ML-HSE06 predicts that Er on K's site in K4NaLiP18 (P1) (remark: further charges may be stable; 4f levels left out) has a (1+/0) level relative to the valence band maximum of 1.70 eV.
ML-r2SCAN+rVV10 with HSE06 band edges gives substitutional Sb on the In site in In₂Te₃ (P2₁/c) (remark: further charges may be stable) a (1+/0) level relative to the valence band maximum of 0.35 eV.
ML-r2SCAN+rVV10 with HSE06 band edges gives substitutional As on the Se site in BaSe₂ (C2/c) (remark: further charges may be stable) a (1+/0) level relative to the valence band maximum of 0.26 eV.
ML-HSE06 gives substitutional Tb on the Cd site in Cu₂CdGeTe₃S (Cm) (remark: further charges may be stable; 4f levels left out) a (1+/0) level relative to the valence band maximum of 0.76 eV.
ML-HSE06 gives interstitial Pd in ZnPdP2O7 (C2/c) (remark: further charges may be stable) a (1+/0) level relative to the valence band maximum of 1.52 eV.
ML-DD-RSH-CAM predicts that interstitial La in SrLaPSe (P4/mmm) (remark: further charges may be stable) has a (1+/0) level relative to the valence band maximum of 0.98 eV.
ML-DD-RSH-CAM gives substitutional Al on the Zn site in CaZn₂Sb₂ (P3̄m1) (remark: further charges may be stable) a (1+/0) level relative to the valence band maximum of 0.49 eV.
ML-r2SCAN with HSE06 band edges gives substitutional O on the Sb site in Zr₂Pt₂GaSb (I4̄2d) (remark: further charges may be stable) a (1+/0) level relative to the valence band maximum of 0.27 eV.
ML-DD-RSH-CAM gives N vacancy in NaBeN (P21/c) (remark: further charges may be stable) a (1+/0) level relative to the valence band maximum of 3.55 eV.
ML-DD-RSH-CAM gives substitutional Te on the Sb site in Na₂AuSb (Cmcm) (remark: further charges may be stable) a (1+/0) level relative to the valence band maximum of 0.75 eV.
ML-HSE06 predicts that substitutional Li on the Sr site in SrTaF₇ (P2₁/m) (remark: further charges may be stable) has a (1+/0) level relative to the valence band maximum of 0.52 eV.
ML-HSE06 gives a Ta-on-Pd antisite defect in Ta₂Pd₃Se₈ (Pbam) (remark: further charges may be stable) a (1+/0) level relative to the valence band maximum of 1.06 eV.
ML-DD-RSH-CAM gives a missing O atom in ordered Ba₀.₇₅Ca₀.₂₅O (Cmmm) (remark: further charges may be stable) a (1+/0) level relative to the valence band maximum of 4.36 eV.
ML-HSE06 predicts that substitutional Si on the Al site in ordered Ga₀.₂Al₀.₈P (Imm2) (remark: further charges may be stable) has a (1+/0) level relative to the valence band maximum of 2.24 eV.
ML-HSE06 gives substitutional Cl on the O site in SrSiO₃ (P1̄) (remark: further charges may be stable) a (1+/0) level relative to the valence band maximum of 4.88 eV.
ML-r2SCAN with HSE06 band edges gives the Na self-interstitial in NaNbO₃ (R3̄) (remark: further charges may be stable) a (1+/0) level relative to the valence band maximum of 4.58 eV.